Na4Au8Ge in C2/m, (101) surface
functional: ML-r²SCAN
surface formation energy: 0.60 J/m^2

AgCd2InSe4 in I-42m, Gd on Ag's site
functional: ML-HSE06
remark: further charges may be stable; 4f levels left out
trap level E_t − E_v (+/0): 1.22 eV

MgHgS2 in Pmc21
functional: ML-r²SCAN+D4
shear modulus: 16.5 GPa

HfZr4N5 in P63/mmc
functional: ML-PBEsol
resistivity ρ at 300 K: 27.7 uOhm cm

Cs3Lu2TeClO7(11-2) surface in C2/c, from the bulk band edges
functional: ML-r²SCAN
ionization energy: 4.75 eV

SiS2 (silicon disulfide) in I-42d, gallium substituting for silicon (Ga(Si))
functional: ML-r²SCAN with HSE06 band edges
remark: further charges may be stable
acceptor ionization energy (0/-): 0.94 eV

LaCrAsH(101) surface in P4/nmm
functional: ML-r²SCAN
surface formation energy: 1.12 J/m^2

LiMgP in F-43m
functional: ML-r²SCAN
low-frequency dielectric constant: 10.9

Al2TeMo3O15 in I4/mmm
functional: ML-r²SCAN+rVV10
shear modulus: 59 GPa

BaPb2 in P63/mmc
functional: ML-r²SCAN
K_0: 31.3 GPa

Si12F12O7 in P-1
functional: ML-r²SCAN+rVV10
hole effective mass: 2.20 m₀

BaAl2O4 in Pbcn, Mg on Al's site
functional: ML-r²SCAN with HSE06 band edges
remark: further charges may be stable
acceptor ionization energy (0/-): 1.67 eV

amorphous HfO2-ZrO2-Al2O3 (36.2 mol% ZrO2 and 13 mol% Al2O3, balance HfO2)
functional: ML-r²SCAN+rVV10
remark: a learned potential made the glass
formation energy: -3.60 eV/atom

Rh5Pb3 in Pbam
functional: ML-r²SCAN
formation energy from the elements: -0.02 eV/atom

amorphous Si49As22Sb20S9
functional: ML-r²SCAN+D3
remark: a learned potential made the glass
estimated bandgap without tail states: 1.37 eV

Li2SrGeTe4 in I-42m
functional: ML-r²SCAN+rVV10
effective mass of electrons: 0.30 m₀